Neural-network predictions for possibly hypothetical materials

Ag2Cu2Ga (C2/c) by ML-r2SCAN meta-GGA → absorption cross section per unit volume of a small sphere in water from 400 to 700 nm 22.4 μm²/μm³
Nb3Ni2Pt (P4/mmm) by ML-r2SCAN meta-GGA → absorption cross section per unit volume of a small sphere in water from 400 to 700 nm 12.8 μm²/μm³
ZnNiRuRh (Pmmm) by ML-r2SCAN meta-GGA → absorption cross section per unit volume of a small sphere in water from 400 to 700 nm 10.0 μm²/μm³
TiPd2Al3 (P4/mmm) by ML-r2SCAN meta-GGA → absorption cross section per unit volume of a small sphere in water from 400 to 700 nm 19.9 μm²/μm³